Estimates, from a fitted model

# ML-estimated enthalpy of formation [eV/atom]; ML-estimated fusion temperature [kelvin]; ML-estimated average atomic volume [Å³]
InTaS4: -0.90 1290 22
SmGa: -0.70 1530 25
Bi0.86Sb0.14SI: -0.39 787 30
Ag3NbTe4: -0.26 1025 31
Cs2Pd3Se4: -0.78 1069 29
NiN: 0.13 1356 8.9
NbTi2: -0.03 1776 17.6
NaBCl4: -1.49 394 25
Rb4Li3Bi2S3Cl7: -1.55 822 27
MnFe: -0.03 1645 12.0
Hf5Pb3: -0.36 1856 23
Cs6NdGa2F15: -3.27 1051 21
Na2MgF4: -3.41 1184 12.0
Li2TeCl6: -1.28 655 24
Nb2In5: -0.11 1398 21
NaHCl2 (R-3m, no. 166): -1.43 450 21
Ag5Pt (C2/m, no. 12): -0.03 1284 16.6
CoNi3Si: -0.37 1406 10.9
Ni5Bi (P6/mmm, no. 191): 0.00 1342 13.0
Zn2SO4: -1.66 1074 13.6
Cs3Ga4Ag3Te9: -0.63 966 35
InCu2FeSe4: -0.42 1066 23
Ag6P4S9: -0.28 887 21
SrP5: -0.52 980 23